Machine-learning estimates, not calculations

bcc chromium(111) on top of fcc aluminum(111); ML-r²SCAN+rVV10; work of separation 3.6 J/m²
Fm-3m CdF2(110) on Pa-3 RuS2(100); ML-r²SCAN+rVV10; work of separation 0.9 J/m²